Estimates, from a fitted model

compound | ML-estimated bandgap [electronvolts]
VI0.5Br0.5 = 1.6
ZrNi0.95Pd0.05Sn = 0.45
AlHoS14 = 2.5
Ga2Rb2As2S9 = 2.6
Ag3Ga6Hf2Cs3S16 = 2.7
Sn2Cu5FeCd2S10 = 1.4
Rb3P (rubidium phosphide) = 0.9
In0.55Ga0.45P = 1.9